Task: estimate the ML-r²SCAN+U result for Co1 Nb2 O21 S6 [P2$_{1}$/c, #14].
Answer: elastic constant (C66) 24.8 GPa

Q: What does ML-DFT-r2SCAN give for Ni2 Rh1 Zn5 [I4/mmm, #139]?
A: The interband ε2 (5 eV) is 8.8.

Task: estimate the ML-GW (G0W0@r²SCAN) result for Ba2ZrTe4 [P-1].
Answer: predicted least direct gap with spin-orbit coupling 1.70 eV

Task: estimate the ML-DFT-HSE06 result for As1 O8 P2 Rb2 [P4bm, #100].
Answer: electronic polarisability 17.6 Å³ per formula unit

Q: What does ML-r²SCAN shifted to the HSE06 gap give for Ca8 Cu1 Hg1 O10 [C2/m, #12]?
A: The refractive index at 589 nm is 1.96.

Q: What does ML-r²SCAN+rVV10 shifted to the HSE06 gap give for LiSnBrCl2 [I4/mcm]?
A: The direct absorption at 589 nm is 0.0 per μm.

Task: estimate the ML-DFT-r2SCAN result for Ca5 Pt1 Rh2 [I4/mcm, #140].
Answer: reflectance (633 nm) 49.2 %

Q: What does ML-r²SCAN+rVV10 give for Ag20 Al12 La3 Te17 [P3m1, #156]?
A: The reflectance (650 nm) is 37.2 %.

Q: What does ML-DFT-r2SCAN give for Sr2IrPtAl4 [Amm2]?
A: The interband ε2 (0.75 eV) is 37.7.

Task: estimate the ML-r²SCAN+rVV10 result for C$_{8}$H$_{9}$NiF$_{8}$N$_{4}$Sb [P4/nmm, #129].
Answer: hole mass (in the ab plane) 7.6 m_e

Task: estimate the ML-DFT-r2SCAN result for Pt4 Si3 Sr2 Zn1 [P$\bar{4}$m2, #115].
Answer: resistivity times mean free path along worst axis 28.6 ×10⁻¹⁶ Ω m²

Q: What does ML-DFT-r2SCAN give for B4 Cu2 La3 [C2/m, #12]?
A: The lowest plasmon is 13.0 eV.

Task: estimate the ML-r²SCAN + spin-orbit coupling result for Cd2H34C23O9 [C2/c].
Answer: conduction spin splitting coefficient α 0.0000 eV Å

Q: What does ML-DFT-r2SCAN give for Y6In2Ga [P-62m]?
A: The elastic constant (C13) is 45 GPa.

Task: estimate the ML-r²SCAN+U result for Al1 Co1 Nd2 O6 [R$\bar{3}$, #148].
Answer: electron mass (along c) 1.06 m_e

Q: What does ML-DFT-r2SCAN give for Co4Pt3 [I4/mmm] (remark: probably metallic, and in good metals electrons carry most of the heat)?
A: The minimum lattice thermal conductivity is 0.99 W/(m K).